# Estimates from a network trained on simulations (not calculations)

Task: estimate the ML-HSE06 hybrid DFT result for N on Ga's site in GaAlN2 (space group P-4m2) (remark: further charges may be stable).
Answer: donor level (+1/0) above E_v 2.12 eV